Calculated results with some random noise added

Compound  Space group  System  Method  Remark  Result
hexagonal La2O3  P-3m1  V_O-V_O pair  approximate HSE06  v_O–v_O(+4) may not be converged  binding energy (Fermi level at mid-gap) -0.82 eV
zinc-blende InP  -  O on P's site next to interstitial H  approximate HSE06  -  binding energy when E_F lies at mid-gap 0.67 eV
bulk 2H-WSe2  -  substitutional Ta on the W sublattice beside a N_Se substitution  approximate HSE06  -  binding energy evaluated at the valence band's top -0.06 eV
monoclinic ZrO2  -  Y on the Zr site beside a Hf atom occupying a Zr site  approximate HSE06  -  binding energy for all-neutral constituents -0.33 eV
bixbyite Y2O3  -  Ge at a site normally held by Y as a nearest neighbour of the Zr_Y substitutional defect  approximate HSE06  -  fixed-charge binding energy for Ge_Y(-1) + Zr_Y(+1) → Ge_Y–Zr_Y(0) 0.9 eV
silicon  -  Zn on Si's site next to interstitial Co  approximate HSE06  -  binding energy (positive if they attract) (Zn_Si(-2) + Co_i(+1) → Zn_Si–Co_i(-1)) 1.41 eV
cubic GaAs  -  Be on Ga's site next to Si on As's site  approximate HSE06  -  binding energy for Be_Ga(-1) + Si_As(-1) → Be_Ga–Si_As(-2) -0.73 eV
wurtzite ZnO  -  Si_Zn substitution paired with a hydrogen interstitial  approximate HSE06  -  binding energy (positive if they attract) (between neutral defects) -0.73 eV
bixbyite In2O3  Ia-3  Si at an In site beside substitutional Hf on the In sublattice  approximate HSE06  -  binding energy (positive if they attract) (between neutral defects) -0.02 eV
zircon, ZrSiO4  -  N_O substitutional defect in the first coordination shell of substitutional P on the Si site  approximate HSE06  -  binding energy at E_F = mid-gap 1.29 eV
alpha-Al2O3  R-3c  Ca substituting for Al next to a F atom occupying an O site  approximate HSE06  -  binding energy for E_F pinned at the valence band's top 0.17 eV
4H-SiC  -  vacancy of Si next to a vacancy of Si  approximate HSE06  v_Si–v_Si(-1) can rearrange into a lower defect; the host may rearrange around v_Si–v_Si(-1); v_Si can rearrange into a lower defect  fixed-charge binding energy for v_Si(-1) + v_Si(0) → v_Si–v_Si(-1) 0.39 eV
beta-Ga2O3  C2/m  Be atom occupying a Ga site paired with a Li atom at an interstitial site  approximate HSE06  -  pair binding energy (Be_Ga(-1) + Li_i(+1) → Be_Ga–Li_i(0)) 1 eV
wurtzite GaN  -  nearest-neighbour pair of substitutional C on the N site and the V_Ga defect  approximate HSE06  C_N–v_Ga(+2) can rearrange into a lower defect; C_N–v_Ga can rearrange into a lower defect  binding energy (positive if they attract) (C_N(+1) + v_Ga(+1) → C_N–v_Ga(+2)) 5.57 eV
cubic ZnS  -  missing Zn atom paired with a H interstitial  approximate HSE06  -  binding energy of the neutral pair 3.52 eV
cubic AlAs  -  first-neighbour pair formed by an extra H atom between lattice sites and one H atom in an interstitial position  approximate HSE06  -  binding energy (Fermi level at the conduction band's bottom) -0.41 eV